Properties predicted by machine learning for real and hypothetical materials (not simulated directly).

With ML-HSE, we obtain for the (001) surface of FeAs4PtF24 (space group P21212) (from the bulk band edges) an ionization potential of 9.64 eV.

With ML-r²SCAN, we obtain for Ta₄Nb₃Zn (space group P4/mmm, no. 123) a plasma frequency of 5.67 eV.